Estimates, from a fitted model

ML-estimated enthalpy of formation from the elements [eV/atom]
Ge0.88Sn0.12Te -0.22
BaTl2O4 -1.50
La5O9 -3.53
AlO -2.82
Nd2Sn4W2O15 -2.41
ScAl0.21Zn2.79 -0.40
orthorhombic Rb2AgBr3 (Pnma) -1.52
tetragonal AuPt (P4/mmm) 0.03
Cs5Al3F14 -3.58
Na2ZrO3 -2.88
PrSi12 -0.11
ErNi10P2 (P4/nmm) -0.49
Ge2Ir -0.29
TaRh2 -0.55
Cs2Ce2CdBr7Cl3 -2.13
orthorhombic FeGa2 (Pnnm) -0.17
Pt4Ni -0.03
K5Y3PtF18 -3.45
RbCN7 0.28
CsSnAu -0.37
Mg0.87Fe0.13O -2.86
Sc2Ni -0.38
NdSCl -2.54
Gd2.7Ga5.3O12 -2.81